Estimates, from a fitted model

Columns: ML-estimated volume per atom [Å³]; ML-estimated formation enthalpy [eV/atom]; ML-estimated Debye temperature [K]; ML-estimated modulus of rigidity [GPa]; ML-estimated thermal conductivity [W/mK]
ErRe2Ge2 | 17.29 -0.42 280 69 8.9
YbH8N3F6 (P21/c) | 9.26 -1.65 340 15.1 1.98
AlH6C6S2N2Cl2 | 13.76 -0.26 240 6.2 2.40
TiH5PC2O3 | 10.75 -1.01 340 12.3 2.00
K3MnAs2O10 | 16.14 -1.70 280 13.8 1.88
H4Ge5SN4 | 14.58 -0.11 280 18.5 3.27
Cs0.25Na0.75Sb2S4 | 26.1 -0.55 190 11.6 0.78
Ta4GaTe4S4 | 23.3 -0.80 210 32.8 1.38
ScHSeO5 | 12.42 -1.90 410 31.5 2.86
Rb2Cu(OsO3)2 | 15.28 -1.30 250 29.3 2.42
Ba0.75ZrPb0.25O3 | 14.72 -3.42 460 82 2.30
NdTaW3O13 | 14.52 -2.62 330 42.3 1.62
BaLi4Mn2P2O11 | 11.10 -2.61 500 48.5 2.19
RbGdCO5 | 14.71 -2.39 310 27.6 1.54
Na2SrAs12Ir4 | 19.78 -0.50 270 44.1 2.75
HfAg4Rh (F-43m) | 16.78 -0.18 240 49.7 22.4
BaSmSn3 | 31.0 -0.75 190 22.9 11.4
Sr3Ge2 | 32.4 -0.62 230 22.2 1.08
ErSeLi2 (Fm-3m) | 19.01 -1.09 270 28.2 14.9
Na3MoN3 | 15.25 -0.47 390 26.9 4.07
Ag2MnH2OF5 | 11.87 -1.71 220 13.1 0.79
ScTlP2Se6 | 26.5 -0.68 160 11.2 1.08
CsS4 | 31.0 -0.55 140 5.2 0.91
Rb2NiW2O8 | 16.35 -2.15 270 27.3 1.79